Calculated results with some random noise added

Within approximate HSE06, the (Si$_{\mathrm{i}}$–Ge$_{\mathrm{Si}}$) defect complex in Si is found to have an association energy (positive if bound) for E$_{F}$ = E$_{v}$ + E$_{g}$/2 of 0.03 eV.